Calculated results with some random noise added

1. o-HfO2 (Pca21), 1NN complex of the O vacancy with N substituting for O: approximate HSE06 (remark: N_O–v_O(+6) may not be converged; N_O–v_O(+5) may not be converged; a level of N_O–v_O may be missing) transition level for +6/+5 relative to the VBM 0.59 eV
2. HfZrO4 (Pc), Sc on Hf's site next to W on Hf's site, an ordered alloy: approximate HSE06 transition level above valence band (0/-1) 3.68 eV